Every entry in this file is a machine-learned estimate of what the listed functional would return, not a calculated or measured result. Some random noise has been added.

The surrogate HSE06 hybrid DFT value of the binding energy (positive if they attract) (between neutral defects) for the carbon-tellurium pair (CIn–TeAs) in CuAu-I ordered In₀.₅Ga₀.₅As (P4̄m2, an ordered alloy) is 0.7 eV.
Surrogate r2SCAN+rVV10 predicts the separation energy per unit area (after relaxation, impurity kept on the side that minimizes the energy) for titanium nitride (001)/B-ended ditantalum boride (001) with 1.0e15 atoms/cm² of H between film and substrate (remark: this method has passed no lab check, and failed one on pairs that react) to be about 1.4 J/m².
Estimated interfacial work of separation (both surfaces relaxed, impurity retained by the one that binds it more strongly) for thallium(0001) bonded to ditungsten carbide (111) with a sheet density of 4.8e14 B atoms per cm² in between (remark: not checked against measurements) (surrogate r2SCAN meta-GGA): 1.16 J/m².
For reference, the surrogate r2SCAN meta-GGA interface segregation energy (lowest-energy interface site minus semiconductor bulk site) for an interface between Zr2Cu and silicon(001) containing the Ti_i defect (remark: an idealized interface) is -1.6 eV.
The surrogate HSE06 hybrid DFT number for the pairing energy (energy cost of separating the pair) for neutral pair from neutral constituents of a pair made of calcium-site boron and calcium-site bismuth in fluorite CaF2 is about 1.18 eV.
The short answer is that the surrogate HSE06 hybrid DFT binding energy (positive if they attract) (between neutral defects) for N on O's site next to Sc on Si's site in α-quartz SiO2 (P3221) is 0.5 eV.
Within the surrogate HSE06 hybrid DFT approximation, the interstitial trapping energy for a monovacancy with one Sn substituted in its first shell in diamond-cubic Ge after capturing a single S interstitial (remark: all defects neutral) takes the value about 2.8 eV.
Surrogate r2SCAN meta-GGA puts the segregation energy per dopant atom for a substitutional As atom at the zirconium disilicide (C49)/germanium(111) interface (remark: an idealized interface) at -1.9 eV.
The surrogate HSE06 hybrid DFT functional places the E_bind (neutral defects, energy cost of separating the pair) for interstitial Cu next to interstitial vanadium in 2H-MoS2 (P63/mmc) at about 0.4 eV.
As for the F–Hf complex (F_i–Hf_Si) in Si-I, the binding energy for neutral defects (> 0 is attractive) with surrogate HSE06 hybrid DFT comes out at about 0.99 eV.
This section concerns the tin(100)/palladium silicide (10-11) interface with 6.3e14 Cl atoms per square centimetre (remark: this method has passed no lab check, and failed one on pairs that react), whose work of adhesion (energy per area to part the interface into relaxed surfaces, leaving the impurity where the energy is lower) in surrogate r2SCAN+rVV10 is 0.5 J/m².
For the copper(111)/ZrO2-ended barium zirconate (001) stack with C at 12.3 atoms per nm² between the layers (remark: not checked against measurements), the interfacial work of separation (both surfaces relaxed, impurity retained by the one that binds it more strongly) expected from surrogate r2SCAN meta-GGA is 0.0 J/m².
The surrogate r2SCAN meta-GGA functional places the best-site segregation energy (interface minus semiconductor interior) for an interstitial Al atom located at the SiGe(110)/lanthanum monogermanide (relaxed from COD 7222537) boundary (remark: an idealized interface) at -2.8 eV.
Within the surrogate r2SCAN+rVV10 approximation, the relaxed work of separation (impurity left on the energetically preferred surface) for a layer of aluminum(111) on a substrate of β-silicon nitride-type silicon nitride (10-10) with 5.7e14 atoms/cm² of Mn sandwiched between them (remark: this method failed its lab check) takes the value about 3.0 J/m².
Checked the surrogate r2SCAN meta-GGA dopant segregation energy for the Sb_Si substitutional defect at the interface between zirconium and silicon(111) (remark: an idealized interface) and got about -0.76 eV.
